Estimates, from a fitted model

compound | ML-estimated bulk modulus [GPa]
silver diboride: 179
C7 N10 Na4 S1: 23.3
Y0.1Ta0.9C0.994: 308
scandium monobromide: 34.2
P1 Pt1 (space group Fm-3m): 184
Ba3 Ir2 O7: 122
PSb0.5Si0.5Te3: 27.9
CdH2: 28.4
Fe0.58Ni0.42: 149
Ge1 Mn1 Ta2: 213
Co8 Cs1: 90
Ba1 F6 Mo1: 42.1
barium dimolybdate: 43.2
Cr1 Ni1: 190
Se0.3S0.7: 10.4
La0.5Gd0.5Pd3B0.35: 136
As4 Ba3 Ni3 O16: 64
P4.2H7C2.8N2O3: 12.5
Ho1.2Dy0.8Ti2O7: 193
N7 Sc1 Si4 Sr1: 192
Bi1 I1 O2 Zn1: 43.8
Bi5 Nd5 O17 (space group P2_1/c): 120
Cd1 F7 K1 Mg2: 69
Ti3Al1.04Ga0.06C1.8: 159
Ga1 S8 V5: 112
Cu3 Pb2 Se2: 48.0
Dy2 O7 Se2: 92
SrZr(SiO3)3: 117
V0.1W0.9P: 243
K0.5Rb1.5AlF5: 33.6
vanadium antimonide: 84
O8 Se3 Zn2: 40.1